NaYS₂(101̄4)/Te₂O₅(001) heterojunction; ML-r2SCAN+rVV10 with HSE06 band edges; valence offset (film less substrate): 2.0 eV
CdZnTe₂(001) [zincblende (100)]/Pr₂O₂Te(101) heterojunction, fit 2; ML-r2SCAN+rVV10 with HSE06 band edges (remark: 4f levels left out); valence offset (film less substrate): 0.2 eV
BaCO₃(001)/Ba₃Nb₂O₈(0001) heterojunction; ML-r2SCAN+rVV10 with HSE06 band edges; valence offset (film less substrate): 0.1 eV
La₃TaO₇(001)/Bi₂Sn₂O₇(110) heterojunction; ML-r2SCAN+rVV10 with HSE06 band edges; valence offset (film less substrate): 0.2 eV
rhombohedral BaTiO₃(112̄0)/Rb₂CaH₄(001) heterojunction; ML-r2SCAN+rVV10 with HSE06 band edges; valence offset (film less substrate): -1.6 eV
RhF₃(011̄2)/GeSe(001) heterojunction; ML-r2SCAN+rVV10 with HSE06 band edges; valence offset (film less substrate): -1.4 eV
NdAlO₃(0001)/Sr₄As₂O(001) heterojunction, fit 2; ML-r2SCAN+rVV10 with HSE06 band edges (remark: 4f levels left out); valence offset (film less substrate): -4.0 eV
Sr₃P₂O₈(011̄2)/Y₂MoO₆(100) heterojunction; ML-r2SCAN+rVV10 with HSE06 band edges; valence offset (film less substrate): -0.8 eV
rhombohedral GeTe(112̄0)/Zn₃Mo₂O₉(001) heterojunction, fit 3; ML-r2SCAN+rVV10 with HSE06 band edges; valence offset (film less substrate): 3.0 eV
cubic GaN(110)/KNdS₂(0001) heterojunction; ML-r2SCAN+rVV10 with HSE06 band edges (remark: 4f levels left out); valence offset (film less substrate): -2.4 eV
InSiTe₃(0001)/SiO₂(001) (I4̄2d) heterojunction; ML-r2SCAN+rVV10 with HSE06 band edges; valence offset (film less substrate): 3.9 eV
cubic HfO₂(110)/CdTe(110) heterojunction; ML-r2SCAN+rVV10 with HSE06 band edges; valence offset (film less substrate): -2.3 eV